# Approximate values from a learned model (not calculations)

We ran ML-r2SCAN on amorphous Si20Ba6Te74 (remark: a learned potential made the glass) and found that its total dielectric constant (electronic + ionic) is 17. When tetragonal V2ThPbO8 (I-4m2, no. 119) is calculated with ML-r2SCAN, the electronic part of the relative permittivity (ε_el) is 4.5. When orthorhombic Ba2TeSe3 (Immm, no. 71) is calculated with ML-r2SCAN+rVV10, the heat of formation is -1.6 eV per atom. We ran ML-r2SCAN on monoclinic V4CdO11 (C2, no. 5) and found that its effective mass of holes is 5 m0. When Cu2Sn3Ga (P-4m2) is calculated with ML-r2SCAN, the K_0 is 74 GPa. We ran an ML model of the study of adsorption in HSE06+D4 (starting from r2SCAN's structures) on monoclinic Pt2Au3Rb2(100) (P2_1/c, no. 14) and found that its HSE06+D4 adsorption energy of oxygen is 1.2 eV. We ran ML-r2SCAN+U on a learned potential's paths on O migration by the interstitial mechanism in RuIrO5 (Cmcm) (path: the easiest) and found that its migration barrier is 0.9 eV. When Mo2N on GaP(001) is calculated with ML-r2SCAN, the energy per unit interface area is 1.2 J/m². We ran ML-DD-RSH-CAM on substitutional samarium on the zinc site in rhombohedral KZn2BO3Cl2 (R32, no. 155) (remark: further charges may be stable; 4f levels left out) and found that its ε(+1/0) − E_v is 7.2 eV. When a vacancy on the phosphorus sublattice in orthorhombic FeP2 (Pnnm, no. 58) is calculated with ML-r2SCAN with HSE06 band edges (remark: further charges may be stable), the ε(0/−1) − E_v is 1.1 eV. When the cubic zirconium carbide (100)/orthorhombic AlGaN2 (100) [wurtzite (11-20)] interface is calculated with ML-r2SCAN+rVV10 with HSE06 band edges (remark: this method failed a lab check), the n-type SBH is 2.1 eV. When orthorhombic Ag3ZrRbTe3S (Pnma, no. 62) is calculated with ML-r2SCAN+rVV10, the m_e* is 1.1 m0.